Estimates, from a fitted model

# ML-estimated band gap [eV]; ML-estimated thermal conductivity [W/mK]; ML-estimated melting point [kelvins]; ML-estimated formation enthalpy per atom [eV/atom]; ML-estimated Debye temperature [K]
PbS0.15Te0.85 = 0.30 1.39 1152 -0.37 169
Li2NiGeS4 = 1.76 3.03 1181 -0.9 327
Cs2As2PdS6 = 1.69 1.00 775 -0.67 157
BiOCl0.41Br0.59 = 2.85 0.95 908 -1.3 182
RbI3 = 1.69 0.457 519 -0.9 91.2
Cu0.92Ag0.08BiP2Se6 = 1.25 1.33 809 -0.22 175
Cs0.7Rb0.3Ce2CuSe4 = 1.56 0.84 1497 -1.8 186
Na0.3Cs0.7TbSe2 = 2.80 1.32 1671 -2.0 208
Cs0.2C0.8N6O (space group Pnma) = 4.31 1.98 370 0.36 225
Mg1.83Be1.17P2 = 1.81 6.2 1681 -0.69 540
HSm(Se2O5)2 = 4.26 1.11 797 -1.4 256
Sr0.96Ba0.04O = 5.53 5.2 2592 -3.1 413
Gd2GeCl2 (space group R-3m) = 0.46 1.84 1424 -1.9 227
Cu2Al2Se3S0.2O0.8 = 2.47 1.29 1348 -1.0 286
ZnSiAg2Se4 = 2.36 0.426 1113 -0.48 204
Cu2GeSe2.6S0.4 = 1.01 1.14 960 -0.30 254
Ca3(BO3)P = 3.20 4.27 1891 -2.7 496
Sr4P2W6O21 = 1.74 2.44 1724 -2.6 364
Cs1.7Rb0.3LiFeCl6 = 2.33 0.91 735 -1.8 185
K3MgZn6Ag3Se10 = 2.07 0.61 1169 -0.9 210
CoPSe = 0.43 15.6 1474 -0.51 507
Ba5Pb3Si3Br4O24 = 3.54 1.25 1276 -2.0 273
Zn0.97Cd0.03Se (space group P63mc) = 2.66 6.8 1684 -0.9 270
CsV2Bi4SbSe13 = 0.60 0.406 994 -0.53 151